Surrogate-model predictions

compound & symmetry & system & theory & result \\
\hline
wurtzite gallium(III) nitride & #186 & cadmium-on-gallium substitution next to an yttrium-on-gallium substitution & ML-estimated HSE06 & binding energy (positive if they attract) (between neutral defects) 0.04 eV \\
monoclinic hafnium dioxide & #14 & bromine-on-oxygen substitution next to a carbon-on-oxygen substitution & surrogate HSE06 & binding energy (positive if they attract) (Br_O(-1) + C_O(-2) → Br_O–C_O(-3)) 0.2 eV \\
beta-gallia & - & boron-on-gallium substitution next to a molybdenum-on-gallium substitution & ML-estimated HSE06 & binding energy (positive if they attract) (B_Ga(0) + Mo_Ga(+1) → B_Ga–Mo_Ga(+1)) 0.22 eV \\
CuAu-I ordered InGaAs2 & P-4m2 & vacancy of In next to interstitial Mn, an ordered alloy & ML-HSE06 & binding energy (positive if they attract) (v_In(-1) + Mn_i(+1) → v_In–Mn_i(0)) 2.23 eV \\